# Surrogate-model predictions for known or invented materials

We ran ML-r2SCAN on SmCd₂In₃Si₁₅ (P4mm) and found that its Im ε_inter at ħω = 0.5 eV is 26. When Pa₂ZrFe₉ (R3̄m) is calculated with ML-r2SCAN, the elastic constant C12 is 96 GPa.